Estimates from a network trained on simulations for real and hypothetical materials (not first-principles results):

formula; symmetry; system; theory; remark; result
a-HfO2–ZrO2–Ta2O5–SiO2 (35.4 mol% HfO2, 34.3 mol% ZrO2, 14.3 mol% Ta2O5, 16 mol% SiO2); -; -; ML-r2SCAN+rVV10; a learned potential made the glass; mass per unit volume 6.8 g cm⁻³
monoclinic Ti5Zn21Mo14 (010); Cm; -; ML-DFT-r2SCAN; -; electron work function 4.4 eV
a-Ge0.55Sc0.36Al0.09O1.31N0.31; -; -; ML-DFT-r2SCAN; a learned potential made the glass; predicted bandgap with tail states 3.1 eV
cubic CdS(111)A/orthorhombic TaVO5(010) junction; -; -; ML-r2SCAN+rVV10 with HSE06 band edges; -; VBM of CdS relative to TaVO5 2.1 eV
orthorhombic ZrSnO4; Cmmm; manganese atom occupying a tin lattice site (Mn_Sn); an ML model of the study of a defect (r2SCAN, against HSE06's band edges); further charges may be stable; energy of formation of the defect with the Fermi energy at the gap centre, in the growth limit that favours it 0.6 eV
a-B0.56Si0.44O0.99N0.49; -; -; ML-r2SCAN+rVV10; a learned potential made the glass; formation energy -2.1 eV per atom
Ba9Sb; Cm; -; ML-r2SCAN+rVV10; -; bulk modulus B0 10 GPa
a-Al7As21Se54S18 (at.%); -; -; ML-r2SCAN+rVV10; a learned potential made the glass; modulus of elasticity 15 GPa